ML estimates for materials that may not exist (not calculations):

Within ML-r²SCAN, the ZrSi/Ga₂AsSb(110) interface is found to have an areal energy density of the interface of 0.76 J/m2.

In on 3C-SiC(001) was studied in ML-r²SCAN, where its areal energy density of the interface equals 1.63 J/m2.

the NiGe/ZnTe(001) interface was studied in ML-r²SCAN, where its areal energy density of the interface equals 1.24 J/m2.

the ZrRu₂/3C-SiC(100) interface was studied in ML-r²SCAN, where its areal energy density of the interface equals 1.41 J/m2.

Within ML-r²SCAN, the TiCr₂/diamond(100) interface is found to have an areal energy density of the interface of 3.10 J/m2.

Ag3In on In2AsP(110) was studied in ML-r²SCAN, where its areal energy density of the interface equals 0.60 J/m2.

Within ML-r²SCAN, V3B2 on H-terminated diamond(001) is found to have an areal energy density of the interface of 3.56 J/m2.

Within ML-r²SCAN, the Y₃Si₅/β-Ga₂O₃(100) interface is found to have an areal energy density of the interface of -3.39 J/m2.

the Ni₂P/Si(111) interface, with segregated Pd was studied in ML-r²SCAN, where its areal energy density of the interface equals 0.09 J/m2.

Within ML-r²SCAN, the PtPb₄/ZnO(0001̄) interface is found to have an areal energy density of the interface of 0.97 J/m2.

RhBi on Si(111), with segregated Sb was studied in ML-r²SCAN, where its areal energy density of the interface equals -0.47 J/m2.

the Mg/4H-SiC(0001̄) interface was studied in ML-r²SCAN, where its areal energy density of the interface equals 1.08 J/m2.